Estimates from a network trained on simulations for possibly hypothetical materials (not calculations):

When InP(110) covered by PtZn is calculated with ML-r2SCAN, the interface energy is 0.77 J m-2.
When an a-Si0.8Lu0.2O1.9 gate dielectric on 4H-SiC is calculated with ML-r2SCAN with hybrid band edges (remark: a learned potential made the glass; this method failed a lab check), the electron injection barrier is 2.32 eV.
We ran ML-r2SCAN on cubic CuOs3Ge4 (Im-3m, no. 229) and found that its ρ(300 K) is 32.9 μΩ cm.
We ran ML-r2SCAN+rVV10 on a bilayer of HgS (remark: this method failed a lab check) and found that its work of adhesion is 0.405 J m-2.
When Sc3Nb2GaNi3Ge5C2 (P21/c) is calculated with ML-r2SCAN, the bulk modulus is 147 GPa.
When the neutral V_In defect in orthorhombic ordered CaIn0.5Al0.5 (Amm2, no. 38) (In-rich conditions) is calculated with ML-r2SCAN, the formation enthalpy is 1.55 eV.
When the V_Ru defect in orthorhombic Rb3RuH7 (Fmm2, no. 42) (in the growth limit that most favours this defect) is calculated with ML-r2SCAN with HSE06 band edges (remark: further charges may be stable), the formation energy ΔEf with the Fermi level at the center of the bandgap is 1.95 eV.
When orthorhombic Sr2Sb2O7 (strontium pyroantimonate) (Cmcm, no. 63) is calculated with ML-r2SCAN, the E_form is -2.27 eV/atom.
We ran ML-r2SCAN+rVV10 on amorphous Si57Hf43 oxynitride with 46% N (remark: a learned potential made the glass) and found that its energy of formation from the elements is -2.32 eV/atom.
When melt-quenched amorphous tantalum-germanium-sulfur (61 at.% Ta, 13 at.% Ge and 26 at.% S) is calculated with ML-r2SCAN (remark: a learned potential made the glass), the low-frequency dielectric constant is 18.7.
When tetragonal CdY11O18 (P4/mbm, no. 127) is calculated with ML-HSE06, the estimated electronic band gap is 0.05 eV.
When an In0.875Ga0.125As/GaN0.5P0.5 heterostructure on InP(001) is calculated with ML-HSE06+SOC (remark: this method failed a lab check), the conduction band lineup (second layer measured from the first layer) is 0.64 eV.
When tetragonal LaMnRuC2 (I-4m2, no. 119) is calculated with ML-r2SCAN, the estimated electronic band gap is 0.00 eV.
When a SrGeO3/SrTiO3 heterostructure on BiSc0.75In0.25O3(001) is calculated with an ML model of a dielectric-dependent hybrid+SOC (remark: this method failed a lab check), the conduction band lineup (second layer measured from the first layer) is 1.31 eV.
When melt-quenched amorphous aluminum-boron-nitrogen (29 at.% Al, 52 at.% B and 19 at.% N, density 2.555 g/cm³) is calculated with ML-r2SCAN+rVV10 (remark: a learned potential made the glass), the energy of formation from the elements is -0.34 eV/atom.
We ran ML-r2SCAN on the (112) face of triclinic V3Co2Ni4 (P-1, no. 2) and found that its E_surf is 2.55 J m-2.